compound  symmetry  case  method  remark  result
(110) NdMn12 surface  I-4m2  -  ML-r2SCAN  -  electron work function 3.6 eV
Al0.6875Ga0.3125As0.375Sb0.625/In0.375Al0.625As0.5Sb0.5 on InAs(001)  -  -  ML-HSE06 + SOC  this method failed a lab check  Ev(Al0.6875Ga0.3125As0.375Sb0.625) - Ev(In0.375Al0.625As0.5Sb0.5) 0.1 eV
CuCoAlSe4  P4_122  -  ML-HSE06  -  estimated electronic band gap 0.0 eV
(001) ThTaN2 surface  P4/mmm  -  ML-r2SCAN+rVV10  -  E_surf 1.8 J/m²
amorphous tin-germanium-tellurium (53 at.% Sn, 31 at.% Ge and 16 at.% Te)  -  -  ML-r2SCAN  a learned potential made the glass  εs 31
Ta3Nb3Fe3S22  Pm  -  ML-r2SCAN  -  estimated electronic band gap 0.0 eV
a-Hf-Ti-Sr-O (cation ratio Hf:Ti:Sr = 63:22:15)  -  -  ML-r2SCAN  a learned potential made the glass  εs 19
RhTiSbO6  P42nm  -  ML-r2SCAN  -  electron band mass 1.3 mₑ
Ca3YSc4Si4  Amm2  -  ML-r2SCAN  -  modulus of rigidity 45 GPa
B0.6P0.4O1.9/4H-SiC insulator-semiconductor interface  -  -  ML-r2SCAN with hybrid band edges  a learned potential made the glass; this method failed a lab check  conduction band discontinuity (B0.6P0.4O1.9 relative to 4H-SiC) 4.4 eV
Si6H11I3N2  P-1  -  ML-r2SCAN+rVV10  -  electron band mass 1.7 mₑ
(10-10) BaMg5Sb4 surface  P-3m1  -  ML-RPBE  -  RPBE adsorption energy of C 4.3 eV
Sr3La2SeOF11  P2_13  -  ML-HSE06  -  high-frequency dielectric constant ε∞ 2.6
ordered LaAl0.5In4.5Zn  P2_1/m  -  ML-r2SCAN  -  modulus of rigidity 23 GPa
amorphous Na52Ta48 oxide  -  -  ML-r2SCAN with HSE06's shift  a learned potential made the glass; this method failed a lab check  estimated Tauc gap 4.9 eV
Sb(0001) on Sr-ended SrHfO3(010) (orthorhombic perovskite structure)  -  -  ML-r2SCAN+rVV10 with HSE06 band edges  -  n-type Schottky barrier height 3.8 eV
Cu2SrS3  Imm2  Cu migration by the interstitial mechanism, path: the easiest  ML-r2SCAN on a learned potential's paths  -  migration energy 0.2 eV
(110) AlTeS surface  P2_1/c  from the bulk band edges  ML-r2SCAN+rVV10  -  ionization potential (IP) 5.3 eV
ZnGa2Se2S2  P21  Se on Ga's site  ML-HSE06  further charges may be stable  (0/−) CTL above the VBM 1.5 eV
TlSrYO4  P212121  at 300 K  ML-r2SCAN  -  isotopically pure lattice thermal conductivity 2.6 W/mK
NbCrN/AlN(0001) metal-semiconductor junction  -  -  ML-r2SCAN with HSE06 band edges  this method failed a lab check  n-type Schottky barrier height 3.0 eV
InSnSiSb  P3  -  ML-r2SCAN+rVV10  -  estimated electronic band gap 0.0 eV
(11-21) DyOs2 surface  P6_3/mmc  -  ML-r2SCAN  -  E_surf 2.4 J/m²
PbSeO3  P4_1  -  ML-HSE06  -  estimated electronic band gap 4.4 eV